Learned estimates of DFT results for known or invented materials (not first-principles results).

Crystal	Symmetry	Theory	Remark	Result
(V,Ca)O_x-inserted amorphous SiO₂/HfO₂ (inserted cations: 75% V, 25% Ca)	-	ML-r2SCAN	a learned potential made the glass; this method failed a lab check; the HfO2 is largely crystalline	V_th shift -0.361 V
AlPbO₄	Pc	ML-r2SCAN	-	estimated band gap 0.55 eV
Hf₄CuSi₄ on top of 6H-SiC(0001)	-	ML-r²SCAN with HSE06 band edges	this method failed a lab check	n-type Schottky barrier 0.74 eV
SrCa2ZnN	P4/mmm	ML-r2SCAN	-	intrinsic resistivity at 300 K 39.0 μΩ cm